Estimates, from a fitted model

Columns: ML-estimated Young's modulus [GPa]; ML-estimated formation enthalpy [eV per atom]; ML-estimated atomic volume Ω [Å^3]
InTm3, 76 -0.39 27.3
Zr0.2Ni0.8B1.97, 361 -0.39 8.22
NbMnTaZrHfC5, 407 -0.76 11.39
Ta0.8Hf0.2C0.98, 504 -0.8 11.22
Al2.9285Ni1.8446Rh0.205Fe0.022, 231 -0.62 13.56
PdHgO3 [R-3c, #167], 122 -0.47 11.82
Fe6Yb10Si17, 154 -0.62 17.38
Pd7Fe, 168 -0.09 14.48
Fe0.97Ni0.03, 198 0.01 11.79
Ni3C2, 201 0.13 9.08
PH6Na3O, 28.5 -0.53 12.52
Ta0.11Ti0.65Nb0.024V0.216C, 467 -0.9 10.26
Ti0.2V0.8C, 473 -0.63 9.47
Ce4Sb5Rh2, 95 -1.1 26.2
Ti0.95Nb0.05C, 462 -1.0 10.61
HfCO4 [I4_1/amd, #141], 224 -2.7 10.11